Learned estimates of DFT results for possibly hypothetical materials (not first-principles results).

When the Al₂SnO₅(221) surface [Cmc2₁] (from the bulk band edges) is calculated with ML-r²SCAN, the ionisation energy is 7.8 eV. We ran ML-r2SCAN+rVV10 with HSE06 band edges on a Sc (0001) coating on LiGaO₂ (100) and found that its Schottky barrier Φn is 0.6 eV.